These calculated values have been blurred a little, so none is exact

According to approximate HSE06, the La_Hf-Lu_Hf pair in monoclinic HfO2 (remark: the host may rearrange around La_Hf–Lu_Hf(+2); the host may rearrange around La_Hf–Lu_Hf(+1)) has a charge transition level (+2/+1) below the conduction band minimum of 4.83 eV. At the approximate HSE06 level, Zr on Si's site next to interstitial Li in α-quartz SiO2 shows a distance of the +1/0 level below the conduction band of 1.51 eV. According to approximate HSE06, a nearest-neighbor pair of substitutional Ti on the Al sublattice and a C_Al substitution in α-Al2O3 (remark: C_Al–Ti_Al(-1) has rearranged away from the named sites; C_Al–Ti_Al(-3) has rearranged away from the named sites) has a distance of the -1/-3 level below the conduction band of 2.58 eV. At the approximate HSE06 level, the Ga-on-As substitution with Mg on the Ga sublattice as its nearest neighbour in zinc-blende GaAs (F-43m) shows a transition level below conduction band (-1/-2) of 0.17 eV. According to approximate HSE06, the nearest-neighbour configuration of the Te_P substitutional defect and an empty Ga lattice site in 3C-GaP has a ε(+1/0) measured down from the conduction band edge of 2.01 eV.